Estimates, from a fitted model

For each compound: ML-estimated high-frequency relative permittivity; ML-estimated mean atomic volume [Å³ per atom]; ML-estimated formation enthalpy [eV/atom]; ML-estimated thermal conductivity [W/(m K)]; ML-estimated shear modulus μ [GPa]
Y2O2.99S0.01 3.54 14.9 -3.96 11 66
Sc2HgTe4 10.7 30 -1.03 0.9 16.1
Ga5Sb3Se3 10.3 26 -0.47 3.8 26.2
Ba2Lu12O22Sr2 3.89 14.3 -3.70 1.8 73
Pb0.73Sn0.27Te 36.8 33 -0.35 1.8 23.5
CdCr2Te4 10.4 27 -0.45 2.2 21.2
O8RbScW2 (space group P-3m1, no. 164) 3.04 18.3 -2.62 2.6 19.9
CoS4Sc2 6.8 20 -1.68 3.2 34.5
Li0.92Ag0.08InSe2 5.6 25 -0.93 2.7 15.8
AlGa2Sb3 12.5 29 -0.25 13 32.5
Pb0.56Sn0.44Te 39.4 32 -0.34 1.8 23.6
Cs2FeO2 3.62 24 -1.52 1.2 12.2
Bi0.2MnSb1.8Te4 30.0 30 -0.25 1.1 17.1
Sn2Sb2Te4O 31.1 29 -0.43 0.51 18.7
Ag2Br5Er 3.97 28 -1.34 0.38 8.4
H16Li3O12Si 2.20 8.4 -1.46 1.5 15.4